Rough figures, taken from calculations and perturbed at random

According to approximate HSE06, vacancy-mediated Cu diffusion on the Zn sublattice in zinc-blende ZnS (q=-2, unpaired electrons: 1) has a migration barrier in all three dimensions of 1.18 eV.
At the approximate r²SCAN level, vacancy-mediated B diffusion on the Al sublattice in wurtzite AlN (q=-3) shows a migration energy in the (0 0 1) plane of 1.76 eV.
At the approximate r²SCAN level, vacancy-mediated Si diffusion on the La sublattice in hexagonal La₂O₃ (q=-2) (remark: The lowest form's or the saddle's largest moves, in the smaller cell and then in HSE06, add up to over 0.8 Å, so HSE06's value is less sure) shows a migration energy in the (0 0 1) plane of 2.32 eV.